Estimates for ideal, clean interfaces

CaAg(111) on a Nb3Ge(110) substrate by estimated r²SCAN+rVV10 → work of separation W_sep 2.11 J m⁻²
Pt(001)–V-terminated V3Si(001) interface by estimated r²SCAN+rVV10 (remark: this method has passed no lab check, and failed one on pairs that react) → work of separation W_sep 5.93 J m⁻²
Fm-3m ThN(100) on Fm-3m Co(100) by estimated r²SCAN+rVV10 → work of separation W_sep 2.7 J m⁻²
Pd13Te3(100) on a NiF2(110) substrate by estimated r²SCAN+rVV10 (remark: this method failed a lab check: work of separation) → work of separation W_sep 0.9 J m⁻²
RbDyS2(0001) on an As2Te3(100) substrate by estimated r²SCAN+rVV10 → work of separation W_sep 0.31 J m⁻²
In(101) on a KDyS2(10-14) substrate by estimated r²SCAN+rVV10 (remark: this method failed a lab check: work of separation) → work of separation W_sep 0.58 J m⁻²
PdHg(101) on a CuAl(10-1) substrate by estimated r²SCAN+rVV10 → work of separation W_sep 2.47 J m⁻²
Cd(10-10) on a TlI(111) substrate by estimated r²SCAN+rVV10 (remark: this method failed a lab check: work of separation) → work of separation W_sep 0.39 J m⁻²
LiPd(10-10) on an Y2C3(100) substrate by estimated r²SCAN+rVV10 → work of separation W_sep 2.53 J m⁻²
ThGe(100) on a cubic CuI(100) substrate by estimated r²SCAN+rVV10 (remark: this method failed a lab check: work of separation) → work of separation W_sep 1.07 J m⁻²
CaSc2O4(100) on a SiC(111)B [F-43m] substrate by estimated r²SCAN+rVV10 → work of separation W_sep 1.94 J m⁻²
P63/mmc Tc(0001) on P42/mnm IrO2(101) by estimated r²SCAN+rVV10 → work of separation W_sep 3.96 J m⁻²
MnPd(001) on a BaSnO3(110) substrate by estimated r²SCAN+rVV10 (remark: this method failed a lab check: work of separation) → work of separation W_sep 2.44 J m⁻²
Fm-3m Ir2P(100) on Fd-3m HfMo2(111) by estimated r²SCAN+rVV10 → work of separation W_sep 6.57 J m⁻²
Nb3B4(001) on a Zr9S2(001) substrate by estimated r²SCAN+rVV10 → work of separation W_sep 4.2 J m⁻²
RuGe(110) on a KYS2(10-14) substrate by estimated r²SCAN+rVV10 → work of separation W_sep 0.8 J m⁻²
Rh(001)–MoO3(100) interface by estimated r²SCAN+rVV10 (remark: this method failed a lab check: a work of adhesion's change between two substrates) → work of separation W_sep 1.32 J m⁻²
P-6m2 ZrTe(10-10) on I4/mmm Ba2ZrO4(110) by estimated r²SCAN+rVV10 (remark: this method failed a lab check: work of separation) → work of separation W_sep 0.56 J m⁻²
ScS(100) on a Hf3Ge(100) substrate by estimated r²SCAN+rVV10 → work of separation W_sep 2.25 J m⁻²
Pt(100) on a CuSbS2(001) substrate by estimated r²SCAN+rVV10 (remark: this method failed a lab check: work of separation) → work of separation W_sep 2.31 J m⁻²
BaTiF6(01-12) on a SrTe(100) substrate by estimated r²SCAN+rVV10 → work of separation W_sep 0.49 J m⁻²
Sr(10-10) on a TiSi2(001) [Fddd] substrate by estimated r²SCAN+rVV10 → work of separation W_sep 1.61 J m⁻²
Ti3AlC2(0001) on a ZrW2(111) substrate by estimated r²SCAN+rVV10 → work of separation W_sep 5.5 J m⁻²
AuI(001) on a Se(10-10) substrate by estimated r²SCAN+rVV10 → work of separation W_sep 0.19 J m⁻²
Zr3AlN(001) on an YCu5(0001) substrate by estimated r²SCAN+rVV10 → work of separation W_sep 3.05 J m⁻²
LaYO3(001) on a Ho2O3(110) substrate by estimated r²SCAN+rVV10 → work of separation W_sep 1.67 J m⁻²
PdGa(100) on a Nb3Al2C(100) substrate by estimated r²SCAN+rVV10 → work of separation W_sep 3.23 J m⁻²
SrCaGe(100) on a Cs2P3(001) substrate by estimated r²SCAN+rVV10 → work of separation W_sep 0.5 J m⁻²
Cr5B3(101) on a Pb2ZrTiO6(100) [perovskite (110)] substrate by estimated r²SCAN+rVV10 (remark: this method failed a lab check: work of separation) → work of separation W_sep 2.98 J m⁻²
Ga(111) on a Mo3Si(110) substrate by estimated r²SCAN+rVV10 → work of separation W_sep 4.41 J m⁻²
Al(001)–RhSi(001) interface by estimated r²SCAN+rVV10 (remark: this method has passed no lab check, and failed one on pairs that react) → work of separation W_sep 2.58 J m⁻²
NiSb(10-10) on a trigonal GeO2(10-10) substrate by estimated r²SCAN+rVV10 (remark: this method failed a lab check: work of separation) → work of separation W_sep 1.34 J m⁻²